According to ML-r²SCAN+rVV10, the 1L-antimonene/NiSi2(111) interface has an ideal work of separation (unrelaxed) of 0.79 J m⁻².
According to ML-r²SCAN+rVV10, the 1L-WSSe (Se side down)/In(101) interface has an ideal work of separation (unrelaxed) of 0.40 J m⁻².
According to ML-r²SCAN+rVV10, the 1L-SnS2/PtTe interface has an ideal work of separation (unrelaxed) of 0.26 J m⁻².
At the ML-r²SCAN+rVV10 level, the 1L-ZrS3/ZrSiTe interface shows an ideal work of separation (unrelaxed) of 0.28 J m⁻².